Properties predicted by machine learning for possibly hypothetical materials

We ran ML-r²SCAN+rVV10 on Fm-3m Ag(100) on F-43m BeTe(110) (remark: this method failed a lab check) and found that its work of separation W_sep is 0.69 J m⁻².